crystal; symmetry; method; hole mass [m_e]
Pb16Ti15TcO48; I4mm; ML-DFT-r2SCAN; 6.3
B8S7OF8; P3m1; ML-r²SCAN+rVV10; 1.92
hexagonal Ce3AgGeS7; P63, #173; ML-DFT-HSE06; 12.8
monoclinic CuBr2 (copper dibromide); C2/m, #12; ML-r²SCAN+rVV10; 2.03
orthorhombic CsY2CuS4; Cmcm, #63; ML-DFT-r2SCAN; 1.16
KTi2VBr2Cl7; P-1; ML-r²SCAN+U+rVV10; 9.9
trigonal BaSnWO6; P-31c, #163; ML-DFT-r2SCAN; 3.02
triclinic BaAl2SiTe6; P1, #1; ML-DFT-r2SCAN; 0.97
triclinic BaCd3Cu6Pb3Br20; P1, #1; ML-r²SCAN+rVV10; 6.9
BaSr3Ti4CdO18; P-1; ML-DFT-r2SCAN; 7.7
orthorhombic ordered Mg0.25Zn0.75Te; Amm2, #38; ML-r²SCAN+rVV10; 0.59
HgBeSe2; P3121; ML-r²SCAN+rVV10; 0.85